# Values estimated by a neural network

Calculations on Sr2NbN3 (C2/c) with ML-r²SCAN yield a static dielectric constant of 15.4. With ML-r2SCAN+U and HSE06, we obtain for MnTi2O6 (P-31m) a static dielectric constant of 66. With ML-r²SCAN, we obtain for Rb3Nb2SbH6O12 (I-42m, tetragonal) a static dielectric constant of 7.6. Calculations on Hf2H7GdO8S (P-1, triclinic) with ML-r2SCAN+rVV10 and HSE06 yield a static dielectric constant of 9.8. Calculations on SrCaLu2O5 (P21/m, monoclinic) with ML-r2SCAN0 yield a static dielectric constant of 16.7. Calculations on BaCrThO6 (C2, monoclinic) with ML-r2SCAN and HSE06 yield a static dielectric constant of 16.7. With ML-r2SCAN+U and HSE06, we obtain for Eu4B4O11F2 (Pa-3, cubic) a static dielectric constant of 11.7. With ML-r²SCAN, we obtain for KBiGeO4 (P21/m, monoclinic) a static dielectric constant of 13.1. Calculations on AgZnInS3 (Pm, monoclinic) with ML-r²SCAN yield a static dielectric constant of 9.5. With ML-r2SCAN+U+rVV10, with HSE06's ε∞, we obtain for InVWO7 (P-1, triclinic) a static dielectric constant of 11.4. With ML-r²SCAN, we obtain for SrCaZn4TeWO12 (P1) a static dielectric constant of 22.2. With ML-r²SCAN, we obtain for La2Sn(SO4)2 (P-1) a static dielectric constant of 16.7. Calculations on BeMg5Ta2O2N6 (P4bm) with ML-r²SCAN yield a static dielectric constant of 38.7. Calculations on ZnNi9O10 (P-1, triclinic) with ML-r2SCAN+U, with HSE06's ε∞ yield a static dielectric constant of 12.4. Calculations on La3Bi2SbO9 (P2/c, monoclinic) with ML-r²SCAN yield a static dielectric constant of 23.9. With ML-r2SCANh, we obtain for Ag2SbPS4 (Cm, monoclinic) a static dielectric constant of 14.8. With ML-r²SCAN, we obtain for Ca3MoO6 (P21/c, monoclinic) a static dielectric constant of 29.4. With ML-r2SCAN+U+rVV10 and HSE06, we obtain for ferric chloride (FeCl3) (R-3, rhombohedral) a static dielectric constant of 8.0. Calculations on Ca3Cu2Fe2O5Se2 (I4/mmm, tetragonal) with ML-r2SCAN and PBEsol+U yield a static dielectric constant of 28.0. Calculations on CrB2O6 (Ibam, orthorhombic) with ML-r²SCAN yield a static dielectric constant of 6.7. Calculations on CaCdSi2P4 (I-4, tetragonal) with ML-r²SCAN yield a static dielectric constant of 14.5. Calculations on Li4(OH)3Br (P21/m, monoclinic) with ML-r2SCAN and HSE06 yield a static dielectric constant of 4.55. With ML-r2SCAN+U, with HSE06's ε∞, we obtain for Ta4Cr2O11 (P-1) a static dielectric constant of 22.0. With ML-r²SCAN, we obtain for Ca4Zn6Se5S5 (P42/m, tetragonal) a static dielectric constant of 14.3. Calculations on BaGe2Au2O8 (Pnma, orthorhombic) with ML-r²SCAN yield a static dielectric constant of 7.6. Calculations on FrCuF5 (Immm, orthorhombic) with ML-r²SCAN yield a static dielectric constant of 11.9. With ML-r²SCAN, we obtain for Li2Sr4Al2Ta2ON8 (P21/c, monoclinic) a static dielectric constant of 14.8. Calculations on Na3H14C11N11 (R3, rhombohedral) with ML-r²SCAN yield a static dielectric constant of 4.18. Calculations on MgMn3Te4 (P-4m2, tetragonal) with ML-r²SCAN yield a static dielectric constant of 8.1. With ML-r²SCAN, we obtain for NaPO2 (P2/c, monoclinic) a static dielectric constant of 5.84. Calculations on Ba2CdP2 (Cmc21, orthorhombic) with ML-r2SCAN and r2SCAN+rVV10 yield a static dielectric constant of 17.4. With ML-r2SCAN+U and HSE06, we obtain for LiVPO4 (Pnma, orthorhombic) a static dielectric constant of 7.6.